Estimates for ideal, clean interfaces

Within ML-estimated r²SCAN+rVV10, Nb5N6 (10-10) (P63/mcm) with a ZrW2 (100) (Fd-3m) overlayer is found to have a work of separation of 4.9 J/m². Within ML-estimated r²SCAN+rVV10, Fm-3m YP(100) on P4/nmm SrTiN2(001) (remark: this method failed a lab check: work of separation) is found to have a work of separation of 1.4 J/m². Within ML-estimated r²SCAN+rVV10, Nb5Se4 (110) (I4/m) with a Nd (0001) (P63/mmc) overlayer is found to have a work of separation of 1.9 J/m². Within ML-estimated r²SCAN+rVV10, ZnO (11-20) (P63mc) with a Cu3Ge (001) (Pmmn) overlayer (remark: this method failed a lab check: work of separation) is found to have a work of separation of 1.2 J/m². LiH (100) (Fm-3m) with a WO3 (001) (P4/nmm) overlayer was studied in ML-estimated r²SCAN+rVV10, where its work of separation equals 0.7 J/m². Within ML-estimated r²SCAN+rVV10, LaH2 (110) (Fm-3m) with a NbP (101) (I41md) overlayer is found to have a work of separation of 2.1 J/m². I4/mcm W5Si3(110) on Pm-3n V3Sn(110) was studied in ML-estimated r²SCAN+rVV10, where its work of separation equals 5.8 J/m². Within ML-estimated r²SCAN+rVV10, NaBr (100) (Fm-3m) with a TlBiS2 (10-14) (R-3m) overlayer is found to have a work of separation of 0.5 J/m². a film of Ag (111) on MoO3 (100) (molybdite type) was studied in ML-estimated r²SCAN+rVV10 (remark: this method failed a lab check: a work of adhesion's change between two substrates), where its work of separation equals 0.8 J/m². Fm-3m Rb2Se(111) on Cmcm CsCuO(110) was studied in ML-estimated r²SCAN+rVV10, where its work of separation equals 0.4 J/m². R-3m NaN3(01-12) on P4/nmm TmOI(001) was studied in ML-estimated r²SCAN+rVV10, where its work of separation equals 0.2 J/m². Within ML-estimated r²SCAN+rVV10, PmPo (100) (Fm-3m) with a SrSn (001) (Cmcm) overlayer is found to have a work of separation of 0.9 J/m².